Estimated by a model fitted to DFT

## rutile GeO2, nearest-neighbor pair of a Fe_i interstitial and a N_O substitution
estimated HSE06 results
remark: shallow levels aren't counted
energy of the +2/+1 transition below the conduction band bottom: 2.19 eV